Estimated by a model fitted to DFT

With ML-estimated hybrid DFT (HSE06), we obtain for a defect pair of a Zr-on-Al substitution and an As-on-O substitution in alpha-aluminium oxide [R-3c] a binding energy E<sub>b</sub> (As<sub>O</sub><sup>0</sup> + Zr<sub>Al</sub><sup>+</sup> → (As<sub>O</sub>–Zr<sub>Al</sub>)<sup>+</sup>, positive means attraction) of 0.45 eV.